These calculated values have been blurred a little, so none is exact

We ran approximate HSE06 on the first-neighbour pair formed by the Hf_Y substitutional defect and F substituting for O in bixbyite Y2O3 and found that its ε(0/-1) above the valence band maximum is 5.12 eV.

When a Si_Ge substitution beside a N atom occupying an O site in quartz-type GeO2 is calculated with approximate HSE06, the ε(+1/0) above the valence band maximum is 1.61 eV.

We ran approximate HSE06 on Li on Al's site in wurtzite AlN and found that its position of the 0/-1 level above the VBM is 1.54 eV.

When the F interstitial with one Au atom in place of a host Si atom as its nearest neighbour in silicon is calculated with approximate HSE06, the +1/0 level, VBM-referenced is 0.63 eV.

We ran approximate HSE06 on Na on the Ca sublattice and the V_F defect side by side in fluorite CaF2 and found that its transition level for -1/-2 relative to the VBM is 9.16 eV.

We ran approximate HSE06 on gallium replacing a silicon atom in alpha-quartz SiO2 and found that its (+1/0) level measured from the valence band maximum is 0.45 eV.

We ran approximate HSE06 on a nearest-neighbor pair of Mo in place of one In atom and substitutional F on the O sublattice in bixbyite In2O3 and found that its +4/+3 ionization level above the VBM is 1.5 eV.

We ran approximate HSE06 on the 1NN complex of a vacancy on the Zn sublattice with a single Cl atom replacing S in zinc-blende ZnS (F-43m) (remark: the host may rearrange around Cl_S–v_Zn(+1)) and found that its thermodynamic +1/-1 level above the valence band is 0.58 eV.

We ran approximate HSE06 on C substituting for O in the first coordination shell of Mg at a site normally held by Hf in monoclinic HfO2 (P21/c) and found that its transition level for 0/-2 relative to the VBM is 3.87 eV.

We ran approximate HSE06 on a nearest-neighbor pair of N substituting for Se and N in place of one Se atom in zinc-blende ZnSe (remark: the host may rearrange around N_Se–N_Se(+2)) and found that its ε(+3/+2) referenced to the valence band edge is 0.19 eV.

We ran approximate HSE06 on a nearest-neighbor pair of S replacing an O atom and Ag on the Zn site in wurtzite ZnO (P63mc) and found that its transition level above valence band (0/-1) is 1.94 eV.

We ran approximate HSE06 on a complex of the O vacancy and the H interstitial at nearest-neighbour separation in Si2N2O (Cmc21) (remark: the atom fills the vacancy) and found that its transition level above valence band (+1/-1) is 4.48 eV.

We ran approximate HSE06 on O vacancy in Hf0.5Zr0.5O2 in hafnia's polar orthorhombic form, with Hf and Zr in alternate (001) planes and found that its transition level above valence band (0/-1) is 5.01 eV.

When As at a C site next to Sn replacing a C atom in diamond (C) is calculated with approximate HSE06 (remark: As_C–Sn_C(+1) may not be converged; As_C–Sn_C(0) may not be converged), the (+1/0) level measured from the valence band maximum is 4.34 eV.

When a nearest-neighbor pair of O replacing a N atom and substitutional O on the N sublattice in bulk hexagonal BN is calculated with approximate HSE06, the transition level for +1/0 relative to the VBM is 3.2 eV.

We ran approximate HSE06 on N occupying one O site with Sr substituting for La as its nearest neighbour in rhombohedral LaAlO3 and found that its ε(-1/-2) above the valence band maximum is 2.14 eV.

When the nearest-neighbour configuration of the C vacancy and one H atom in an interstitial position in 3C-SiC is calculated with approximate HSE06, the transition level above valence band (+1/0) is 2.09 eV.

When Li in place of one Zn atom paired with Zn in place of one Ga atom in crystalline InGaZnO4, with Ga and Zn ordered in rows is calculated with approximate HSE06, the +1/0 ionization level above the VBM is 1.05 eV.

When a complex of Al occupying one Ga site and Mn at a site normally held by Ga at nearest-neighbour separation in wurtzite GaN (P63mc) is calculated with approximate HSE06, the thermodynamic charge transition level (+2/+1) from the valence band is 0.17 eV.

We ran approximate HSE06 on substitutional Ge on the Ga sublattice paired with an O vacancy in beta-Ga2O3 (C2/m) (remark: Ge_Ga–v_O(+3) has rearranged away from the named sites) and found that its ε(+3/+1) above the valence band maximum is 2.92 eV.

When Mg on Al's site next to interstitial Cu in corundum (Al2O3) is calculated with approximate HSE06 (remark: Mg_Al–Cu_i can rearrange into a lower defect), the E(+1/0) − E_VBM is 3.08 eV.

We ran approximate HSE06 on the B vacancy in zinc-blende BAs and found that its transition level above valence band (-2/-3) is 1.71 eV.

We ran approximate HSE06 on Al on Ti's site next to Nb on Ti's site in anatase TiO2 (I41/amd) and found that its transition level above valence band (+1/0) is 0.75 eV.

When the first-neighbour pair formed by a single Zn atom replacing In and one Zn atom in place of a host In atom in zinc-blende InP is calculated with approximate HSE06 (remark: the host may rearrange around Zn_In–Zn_In(0)), the 0/-2 ionization level above the VBM is 0.25 eV.